These calculated values have been blurred a little, so none is exact

| Compound | Space group | Case | Functional | Remark | Thermodynamic 0/-1 level above the valence band [eV] |
|---|---|---|---|---|---|
| monoclinic HfO2 | P21/c | complex of an In_Hf substitution and substitutional Sr on the Hf sublattice | approximate HSE06 | the host may rearrange around In_Hf–Sr_Hf(0); the host may rearrange around In_Hf–Sr_Hf(-1) | 0.64 |